According to ML-r2SCAN+rVV10 with HSE06 band edges, CuInSe2(110) (I-42d) grown on YFeO3(100) (Pnma) has a valence band offset ΔEv (positive if lower in YFeO3) of 2.1 eV.
At the ML-r2SCAN level, the (11-23) surface plane of bismuth zinc silicide Bi2Zn3Si in R-3m, #166 shows a vacuum work function of 4.2 eV.
At the ML-r2SCAN level, the neutral v(Co) defect in BaMnCo9Sn6 intermetallic in Pmn2_1, #31 (Co-rich chemical potentials) shows a formation energy of -0.1 eV.
At the ML-r2SCAN with HSE06 band edges level, the Bi(i) defect in cobalt bismuth sulfide CoBiS3 in Pnma, #62 (at the chemical potential limit most favorable to the defect) (remark: further charges may be stable) shows a defect formation energy at mid-gap of 3.0 eV.